Estimates for ideal, clean interfaces

estimated r2SCAN+rVV10 predicts that ScRh3(100) deposited on VH2(110) has a work of separation of 3.92 J/m².

estimated r2SCAN+rVV10 gives Ta2Si(101) covered by TiAl(101) (remark: this method has passed no lab check, and failed one on pairs that react) a work of separation of 3.71 J/m².

estimated r2SCAN+rVV10 predicts that I4/mcm Zr2Ni(101) on Fm-3m SnF3(110) (remark: this method failed a lab check: work of separation) has a work of separation of 2.88 J/m².

estimated r2SCAN+rVV10 predicts that P4/mmm TiAl(001) on Fm-3m RbCl(100) (remark: this method failed a lab check: work of separation) has a work of separation of 0.33 J/m².

estimated r2SCAN+rVV10 gives cubic CuI(100) deposited on NdOBr(001) a work of separation of 0.24 J/m².

estimated r2SCAN+rVV10 gives P4/mmm MnIr(101) on Fm-3m Cu(100) a work of separation of 3.45 J/m².

estimated r2SCAN+rVV10 predicts that Cmcm TiSi2(001) on Pm-3m CoGa(110) has a work of separation of 2.94 J/m².

estimated r2SCAN+rVV10 gives TaN(11-20) (P-6m2) deposited on CaMgC2O6(21-34) (remark: this method failed a lab check: work of separation) a work of separation of 1.24 J/m².

estimated r2SCAN+rVV10 predicts that Cmcm ZrSi(010) on Fm-3m Ag(100) has a work of separation of 2.2 J/m².

estimated r2SCAN+rVV10 predicts that ZrTe(11-20) deposited on Zn2SnO4(001) [spinel (100)] (remark: this method failed a lab check: work of separation) has a work of separation of 1.83 J/m².

estimated r2SCAN+rVV10 predicts that YGe(010) deposited on Sn(101) has a work of separation of 1.68 J/m².

estimated r2SCAN+rVV10 predicts that NbB2(10-11) deposited on Na2Se(111) (remark: this method failed a lab check: work of separation) has a work of separation of 0.66 J/m².

estimated r2SCAN+rVV10 gives P42/mnm TaO2(100) on R-3 CaPtF6(11-20) (remark: this method failed a lab check: work of separation) a work of separation of 2.39 J/m².

estimated r2SCAN+rVV10 predicts that Pm-3m BaMoO3(100) on I4/mcm Ta2Ni(101) has a work of separation of 3.33 J/m².

estimated r2SCAN+rVV10 predicts that Cd2GeAs4(100) deposited on Ge2Sb2Te5(0001) has a work of separation of 0.39 J/m².

estimated r2SCAN+rVV10 gives AuSn4(110) deposited on ThRh3(100) a work of separation of 3.89 J/m².

estimated r2SCAN+rVV10 gives NiGe(011) covered by Cu(001) (remark: this method has passed no lab check, and failed one on pairs that react) a work of separation of 2.6 J/m².

estimated r2SCAN+rVV10 predicts that HfMo2(100) deposited on Ir(100) has a work of separation of 6.38 J/m².

estimated r2SCAN+rVV10 gives Cu2HgSiTe4(110) deposited on BeS(110) a work of separation of 0.36 J/m².

estimated r2SCAN+rVV10 gives PtSe2(0001) deposited on NaNO3(0001) (remark: this method failed a lab check: work of separation) a work of separation of 0.19 J/m².

estimated r2SCAN+rVV10 predicts that Ce(001) on SiO2(110) (rutile structure) (remark: this method failed a lab check: a work of adhesion's change between two substrates) has a work of separation of 1.89 J/m².

estimated r2SCAN+rVV10 predicts that Ir(110) deposited on orthorhombic CsPbBr3(010) (remark: this method failed a lab check: work of separation) has a work of separation of 1.72 J/m².

estimated r2SCAN+rVV10 gives TiC(100) deposited on NiSb(10-11) a work of separation of 2.1 J/m².

estimated r2SCAN+rVV10 gives P42/nmc ZrO2(001) on F-43m BeS(110) a work of separation of 0.76 J/m².

estimated r2SCAN+rVV10 gives P63/mmc Nb2AlC(0001) on I4/mcm CoSn2(101) a work of separation of 3.46 J/m².

estimated r2SCAN+rVV10 predicts that Na2O(111) covered by Cu(001) (remark: this method failed a lab check: a work of adhesion's change between two substrates) has a work of separation of 0.57 J/m².

estimated r2SCAN+rVV10 gives NbB(010) deposited on Au(110) a work of separation of 3.92 J/m².

estimated r2SCAN+rVV10 predicts that Fm-3m Ca(111) on Pm-3m ZrRu(110) has a work of separation of 2.2 J/m².

estimated r2SCAN+rVV10 predicts that Sn-ended CaSnO3(010) covered by Ca(111) (remark: this method failed a lab check: a work of adhesion's change between two substrates) has a work of separation of 3.3 J/m².

estimated r2SCAN+rVV10 gives PrPt2(111) deposited on BaCO3(001) (remark: this method failed a lab check: work of separation) a work of separation of 1.21 J/m².

estimated r2SCAN+rVV10 gives Fm-3m Rb2Te(111) on R-3m B(01-12) a work of separation of 0.56 J/m².

estimated r2SCAN+rVV10 gives RuAl(110) on Si2N2O(110) (sinoite structure) (remark: this method failed its lab check) a work of separation of 2.1 J/m².